{"compound": "Rh-Sn-Ga compound Rh4SnGa3", "space_group": "P4/mmm, no. 123", "method": "ML-r2SCAN", "longitudinal sound speed [km/s]": 5.1}
{"compound": "IrGa2Al", "space_group": "P63/mmc", "method": "ML-r2SCAN", "longitudinal sound speed [km/s]": 4.7}
{"compound": "Sr2CaAl2Fe4Pt2", "space_group": "P2_1, no. 4", "method": "ML-r2SCAN", "longitudinal sound speed [km/s]": 4.1}
{"compound": "V12InGe3BiSb", "space_group": "P-3m1, no. 164", "method": "ML-r2SCAN", "longitudinal sound speed [km/s]": 5.4}
{"compound": "WNRu4", "space_group": "F-43m, no. 216", "method": "ML-r2SCAN", "longitudinal sound speed [km/s]": 6.6}
{"compound": "CrPdNiRh", "space_group": "Pmmm", "method": "ML-r2SCAN", "longitudinal sound speed [km/s]": 5.5}
{"compound": "Mg6ZnIn", "space_group": "P3m1", "method": "ML-r2SCAN", "longitudinal sound speed [km/s]": 4.6}
{"compound": "YMn6Sn4Ge2", "space_group": "P6/mmm", "method": "ML-r2SCAN", "longitudinal sound speed [km/s]": 4.5}
{"compound": "Zr12Zn2Co4N3 (zirconium zinc cobalt nitride)", "space_group": "Imm2, no. 44", "method": "ML-r2SCAN", "longitudinal sound speed [km/s]": 5.7}
{"compound": "Ca-Mn-Al compound Ca2Mn3Al", "space_group": "R-3m, no. 166", "method": "ML-r2SCAN", "longitudinal sound speed [km/s]": 5.2}
{"compound": "NbMoTe4 (niobium molybdenum telluride)", "space_group": "P3, no. 143", "method": "ML-r2SCAN+rVV10", "longitudinal sound speed [km/s]": 3.1}
{"compound": "ordered YSb0.75As0.25", "space_group": "Cmmm, no. 65", "method": "ML-r2SCAN+rVV10", "longitudinal sound speed [km/s]": 4.7}